Surrogate-model predictions

{"formula": "Ni(110) deposited on CuInSe2(110)", "xc": "surrogate r2SCAN+rVV10", "remark": "this method failed a lab check: work of separation", "ideal work of separation [J m-2]": 2.25}
{"formula": "Ti2InN(10-10) deposited on Re(0001)", "xc": "surrogate r2SCAN+rVV10", "ideal work of separation [J m-2]": 2.42}